Learned estimates of DFT results for possibly hypothetical materials:

Task: estimate the ML-r²SCAN+rVV10 with HSE06 band edges result for a F-for-Te substitution (FTe) in Mg3CdTe4 in P-43m, #215 (in the growth regime where the defect forms most readily) (remark: further charges may be stable).
Answer: E_form (E_F at midgap) 1.80 eV